Estimates, from a fitted model

Columns: ML-estimated fundamental band gap [electron volts]; ML-estimated polycrystalline Young's modulus [GPa]
Zn0.99In0.01Se = 2.68 74
CdO4Yb2 = 4.11 140
CuNi0.8Cr0.2O2 = 1.64 143
Bi2Ca3O6 = 3.20 83
Co2FeS4Si = 1.21 105
Ba3Cl4Na2O7P2 = 6.51 55
As2SMo2F24O2 = 4.80 16.6
BaLa2Zr3O10 (C222) = 4.81 194
Sr7.987Eu0.02Bi7.949Se24Ge2.043 = 0.72 51
As2SSe2 = 1.90 32.1
AlN0.97C0.03 (No. 186) = 6.05 324
CuGaLi0.4S1.6 = 2.25 88
Pr3P5O12 = 4.79 84
I6K2S (No. 225) = 1.51 16.6
Rb0.5Cs0.5I = 5.75 15.4
CdSiAg2S4 = 2.72 47.8
Ni3As0.02P1.98O8 = 4.75 157
K2Mg3Sn2Pd3Se14 = 1.31 34.2
Br2CrMoO9 = 2.43 36.4
Dy1.38Ho0.62O3 = 4.98 175
Cu3Se4SnV = 1.04 56
LaO7RbV2 = 3.03 55
Ag2S6Si2Zn = 3.13 54
Cu2Nb2O7 = 2.49 120